The following values are all machine-learning estimates of the named functional's results, rather than calculations or measurements. Some random noise has been added.

The total binding energy (fully separated minus clustered, neutral charge states throughout) obtained with surrogate HSE06 for a vacancy whose nearest neighbours include one P and two Ga in germanium is 2.4 eV.
Applied to a pair made of Fe in an interstitial position and a lattice vacancy in diamond cubic Si, surrogate HSE06 gives the E$_{b}$ for neutral pair from neutral constituents (energy released on pairing) as 3.7 eV.
The predicted work of adhesion (energy per area to part the interface into relaxed surfaces, leaving the impurity where the energy is lower) for Cu(001) bonded to SiC(11-20) (4H structure) with hydrogen at 13.1 atoms per nm² in between (remark: this method failed its lab check), using surrogate r²SCAN+rVV10, is 0.74 J m⁻².
Next is the complex formed by a missing antimony atom and a vanadium interstitial in zinc blende gallium(III) antimonide (F-43m), where surrogate HSE06 puts the binding energy (positive if they attract) (between neutral defects) at 2.3 eV.
The surrogate r²SCAN result for the relaxed work of adhesion of MgB2(10-11) (aluminium diboride type) covered first with fluorine at 6.2 atoms per nm² and then with Cu(001) (remark: not checked against measurements) is 0.3 J m⁻².
As for the Br–Hf complex (Br_Si–Hf_i) in zinc-blende Si0.5Ge0.5 (an ordered alloy), the binding energy of the complex for neutral pair from neutral constituents (positive means attraction) with surrogate HSE06 comes out at about 2.1 eV.
Within surrogate r²SCAN+rVV10, the work of separation (relaxed separated slabs minus the joined interface, per unit area, with the impurity on its preferred side) for an overlayer of Ta(110) on Ti-terminated Ti2AlN(0001) (211 MAX type) with an amount of manganese equivalent to 1.00 ML at the buried interface (remark: this method has passed no lab check, and failed one on pairs that react) comes to 5.4 J m⁻².
Property: segregation energy; system: the Sc_i defect in the interfacial region of MoSi2/Ge(100) (remark: an idealized interface); surrogate r²SCAN value: -2.93 eV.
